Properties predicted by machine learning for materials that may not exist (not calculations):

| Crystal | Space group | Case | Functional | Remark | Result |
|---|---|---|---|---|---|
| (001) Ag3BaLi9 surface | C2/m | - | ML-RPBE | - | adsorption energy of S by RPBE -2.75 eV |
| SrLa2O4 | I-42d | - | ML-r²SCAN+rVV10 | without LO-TO splitting | highest zone-center phonon frequency 477 cm⁻¹ |
| silver tantalate/PbTi0.25Sn0.75O3 on KTaO3(001) | - | - | an ML model of a dielectric-dependent hybrid+SOC | this method failed a lab check | electron barrier from the first layer into the second 0.24 eV |
| MnNi5Pt3Rh13 | Cmc21 | - | ML-r2SCAN meta-GGA | - | resistivity at 300 K 33.1 μΩ cm |
| Cmcm SnSe(010) on Fm-3m Cs2PbCl6(111) | - | - | ML-r²SCAN+rVV10 with HSE06 band edges | - | valence offset (film less substrate) 2.14 eV |
| BaF2 | Pnma | S incorporated on the F sublattice | ML-HSE06 hybrid DFT | further charges may be stable | transition level above valence band (+1/0) 3.23 eV |
| bismuth scandate/BiLu0.5Al0.5O3 on BaZrO3(001) | - | - | an ML model of a dielectric-dependent hybrid+SOC | this method failed a lab check | hole barrier from the first layer into the second 0.07 eV |
| monolayer PtS2 on HfN(100) | - | - | ML-r²SCAN+rVV10 | - | unrelaxed work of separation 2.63 J/m² |